Provenance: each value below was estimated by a machine-learned model emulating the named method, and none was calculated or measured. Some random noise has been added.

Evaluating the minimum segregation energy (interface minus semiconductor interior, at the most favourable site) for one B atom in an interstitial position at an interface site in the La (fcc)/Si(001) stack (remark: an idealized interface) with ML-r2SCAN gives -3.67 eV.
Entry for one Be atom in place of a host Si atom at the Re/Si(110) interface (remark: an idealized interface): ML-r2SCAN segregation energy per atom (most stable interface position minus a position inside the semiconductor) = about -2.5 eV.
For the dopant segregation energy for a single B atom replacing Si at the interface that Si(001) forms with Au (remark: an idealized interface), the ML-r2SCAN value is -0.22 eV.
The value we adopt for the ML-r2SCAN best-site segregation energy of the TiB2 (AlB2 type)/Si(111) interface with the S_i defect (remark: an idealized interface) is -1.7 eV.
We consider Ga substituting for Si at the plane of contact between YAu (relaxed from COD 1510318) and Si(110) (remark: an idealized interface), for which the ML-r2SCAN interfacial segregation energy is about -0.7 eV.
Our ML-r2SCAN estimate of the segregation energy for the La3In/SiGe(110) interface with the Ga_Si substitutional defect (remark: an idealized interface) is -0.8 eV.
Based on ML-r2SCAN, the best-site segregation energy (interface minus semiconductor interior) for one Pd atom in an interstitial position at the interface that Si(110) forms with Ca (remark: an idealized interface) is estimated at -2.11 eV.
Evaluating the interfacial segregation energy for the Pd_i defect located at the Si(110)/Ta2B boundary (remark: an idealized interface) with ML-r2SCAN gives about -1.8 eV.
This section concerns an interface between NbAl3 (D022) and Si(001) containing the Ti_i defect (remark: an idealized interface), whose bulk-to-interface transfer energy (dopant energy at the best interface site minus that in the semiconductor) in ML-r2SCAN is -2.0 eV.
For a system consisting of the V2C (relaxed from COD 1533881)/Si(001) interface with an extra Cu atom between lattice sites (remark: an idealized interface), the ML-r2SCAN best-site segregation energy is -2.1 eV.
Within ML-r2SCAN, the segregation energy (minimum dopant energy over interface sites minus its energy within the semiconductor) for the Zr interstitial at the junction of ZrGe2 and Ge(001) (remark: an idealized interface) comes to -3.7 eV.
[ML-r2SCAN] The interfacial segregation energy (energy at the preferred interface site, taking the semiconductor interior as zero) for the C interstitial at an interface site in the Mo3Si/Si(111) stack (remark: an idealized interface) is -1.4 eV.
The short answer is that the ML-r2SCAN interface segregation energy for the Zn_Si substitutional defect where Nb meets SiGe(001) (remark: an idealized interface) is about -1.53 eV.
The segregation energy (final minus initial energy as the dopant leaves the semiconductor interior for the best interface site) obtained with ML-r2SCAN for an interstitial C atom at the interface that Si(111) forms with CoSi (remark: an idealized interface) is -1.4 eV.
In ML-r2SCAN, the segregation energy (best interface site versus semiconductor bulk, negative values favour pile-up) associated with a single Se atom replacing Si at the plane of contact between Ni3Ge and Si(110) (remark: an idealized interface) is about -1.8 eV.
The segregation energy (final minus initial energy as the dopant leaves the semiconductor interior for the best interface site) obtained with ML-r2SCAN for HfRh on Si(111) with the Au interstitial at the interface (remark: an idealized interface) is about -2.0 eV.
